Surrogate-model predictions for possibly hypothetical materials (not first-principles results)

compound, space group, functional, maximum plasma energy ħω_p [eV]
Sr2Pt4InGe3, "P-4m2, No. 115", ML-r2SCAN, 5.03
Ca2CrPt4Ge3, P-4m2, ML-r2SCAN, 3.07
SrPdZnAg2, "C2, No. 5", ML-r2SCAN, 5.18
LaNiN2, "R-3m, No. 166", ML-r2SCAN, 3.27
Hf4VIn3, P4/mmm, ML-r2SCAN, 3.94
SrGe3, "I4/mmm, No. 139", ML-r2SCAN, 5.66
SrPtIn4, "Pmma, No. 51", ML-r2SCAN, 4.10
MnRhPtCu, Pmmm, ML-r2SCAN, 5.02
CrTeO2, "R-3m, No. 166", ML-r²SCAN+U, 6.60
Zr2Pt3AgTa4, "P-4m2, No. 115", ML-r2SCAN, 3.74
Sc6InGa3Au, "I4/mcm, No. 140", ML-r2SCAN, 1.89
Ba6ScPd2Ag, "R3, No. 146", ML-r2SCAN, 1.62
CaIrPd, "P4/nmm, No. 129", ML-r2SCAN, 4.88
GaRh6Cu, "P4/mmm, No. 123", ML-r2SCAN, 5.43
GaCu3NiSn3, Cm, ML-r2SCAN, 6.59
Rb2Te3Rh3Se3, "C2/m, No. 12", ML-r2SCAN, 2.08
Ta12Al3C8, "P63/mcm, No. 193", ML-r2SCAN, 2.90
Cu5GePd2Pt2, P-1, ML-r2SCAN, 5.68
MgAu5Bi, "P4/mmm, No. 123", ML-r2SCAN, 6.94
BaZnGe4, "Cmcm, No. 63", ML-r2SCAN, 4.49
Sc6RhSn5, P63/mmc, ML-r2SCAN, 2.75
Sc4Ir6Al23, "I4mm, No. 107", ML-r2SCAN, 2.63
Mg5Rh6Si, "Ibam, No. 72", ML-r2SCAN, 5.69
Sr2CoZn3Sn4, "Pc, No. 7", ML-r2SCAN, 3.66